compound	space group	theory	ε(0)
Lu3O2F5	Pnma	ML-r2SCAN and r2SCAN+rVV10	11.2
BaSr2Si3O9	P-1	ML-r2SCANh	9.1
LaSmSiO5	P2_12_12_1	ML-DFT-r2SCAN	15.0
Al2NiFeO6	C2/c	ML-r2SCAN+U and HSE06	11.2
SrAgBiTe3	P2_1/m	ML-r2SCAN and r2SCAN+rVV10	30.7
Rb2SnAs2	Ibam	ML-r2SCAN and r2SCAN+rVV10	10.2
AlHf3N5	Pnma	ML-DFT-r2SCAN	30.6
SrCaCo2C4O12	Pm	ML-r2SCAN+U, with HSE06's ε∞	8.4
LuOI	P4/nmm	ML-DFT-r2SCAN	12.3
CuAg2As2PbS6	P63/mmc	ML-DFT-r2SCAN	22.2
Sc4Ga2Se3O6	Cmce	ML-DFT-r2SCAN	19.2
BiCdO3	R3	ML-DFT-r2SCAN	23.6
LaNbO4	P21/c	ML-r2SCANh	45.1
BaAc4P4S	I4/m	ML-r2SCAN and HSE06	31.1
Sc7Ta3Al3N15	P-1	ML-r2SCANh	49.9
ordered Sc0.125In0.4375Ga0.4375N	P1	ML-r2SCANh	11.3